Formula  Functional  Remark  Valence offset (film less substrate) [eV]
cubic ZnS(110)/cubic CoAl2O4(100) heterointerface  ML-r²SCAN+rVV10 with HSE06 band edges  -  0.58
Pn-3m Ag2O(110) on R-3m KPrO2(0001)  ML-r²SCAN+rVV10 with HSE06 band edges  4f levels left out  0.58
Fm-3m Li2O(111) on I4/mmm Ca4P2O(001)  ML-r²SCAN+rVV10 with HSE06 band edges  -  -2.48
cubic InSb(110)/tetragonal NaMgAs(001) heterointerface  ML-r²SCAN+rVV10 with HSE06 band edges  -  -0.06
R-3m Th3N4(0001) on P63mc InN(10-10)  ML-r²SCAN+rVV10 with HSE06 band edges  -  0.60
orthorhombic LaLuO3(100)/orthorhombic MoO3(100) heterointerface  ML-r²SCAN+rVV10 with HSE06 band edges  -  2.03
hexagonal MoSe2(0001)/tetragonal BaTiO3(210) heterointerface  ML-r²SCAN+rVV10 with HSE06 band edges  -  0.97
Pnma BaCu2S2(100) on Fm-3m LiBr(110), fit 2  ML-r²SCAN+rVV10 with HSE06 band edges  -  2.55
cubic NaF(100)/hexagonal CdSe(0001)B heterointerface, lattice match 2  ML-r²SCAN+rVV10 with HSE06 band edges  -  -3.72
cubic Na2S(110)/tetragonal PdS(001) heterointerface  ML-r²SCAN+rVV10 with HSE06 band edges  -  -0.73
Fm-3m BaO(100) on I4/mcm SrS2(100)  ML-r²SCAN+rVV10 with HSE06 band edges  -  -1.04
orthorhombic NaMgF3(001)/monoclinic In6S7(100) heterointerface  ML-r²SCAN+rVV10 with HSE06 band edges  -  -5.60